ML-r²SCAN gives NbFe4B in P6/mmm a states at Fermi level with spin-orbit coupling of 0.631 per eV per atom.